| Compound | Space group | Functional | Maximum d<sub>33</sub> over all directions [pC/N] |
|---|---|---|---|
| Ga<sub>2</sub>TeS<sub>2</sub> | I4<sub>1</sub>md, No. 109 | ML-r²SCAN+rVV10 and r²SCAN | 2 |
| Cu<sub>2</sub>ZnSiSeS<sub>3</sub> | Cm, No. 8 | ML-r²SCAN | 1 |